Within ML-r²SCAN, Dy2Ru3Ge5 (space group Ibam) is found to have a Drude plasma energy ħΩ_p of 1.40 eV.

Within ML-HSE06 + SOC, the In0.75Ga0.25As0.5625P0.4375/GaAs heterojunction, pseudomorphic on InP(001) (remark: this method failed a lab check) is found to have a conduction band lineup (GaAs measured from In0.75Ga0.25As0.5625P0.4375) of 0.12 eV.

Within ML-DD-r2SCANH with spin-orbit coupling, Be4CaGa4N8Sr (space group P4/m) is found to have an estimated band gap of 4.24 eV.

Within ML-PBE0, Na3Ra2TaO6 (space group Fddd) is found to have a high-frequency relative permittivity of 3.36.